Machine-learning estimates, not calculations

bixbyite In2O3, Y at an In site paired with Zr substituting for In; ML-estimated HSE06; binding energy associated with Y_In(0) + Zr_In(+1) → Y_In–Zr_In(+1) 0.07 eV
monoclinic HfO2 (space group P21/c), nearest-neighbor pair of Mg substituting for Hf and Lu replacing a Hf atom; estimated HSE06; binding energy (positive if they attract) (Fermi level at the conduction band's bottom) -0.33 eV